* Pt₉Ta₂Nb (space group P4/mmm): ML-r²SCAN plasma frequency ωp 3.02 eV
* SrAlCuS₄ (space group I4̄): ML-r²SCAN+rVV10 bulk elastic modulus 44.2 GPa